These calculated values have been blurred a little, so none is exact

formula & space group & case & method & remark & result \\
\hline
zinc-blende ZnSe & F-43m & extra, interstitial H atom & approximate HSE06 & - & +1/-1 thermodynamic level (from VBM) 1.39 eV \\
crystalline InGaZnO4, with Ga and Zn ordered in rows & - & Zn replacing a Ga atom paired with Zn replacing a Ga atom & approximate HSE06 & - & position of the -1/-2 level above the VBM 1.55 eV \\
SiGe, ordered as zinc blende (the real alloy is random) & - & Sn substituting for Ge next to a missing Ge atom & approximate HSE06 & Sn_Ge–v_Ge(-1) can rearrange into a lower defect; Sn_Ge–v_Ge(-2) can rearrange into a lower defect & thermodynamic -1/-2 level above the valence band 1.13 eV \\
hexagonal BN & - & Mg on B's site next to N on B's site & approximate HSE06 & - & +1/0 level relative to the VBM 1.6 eV \\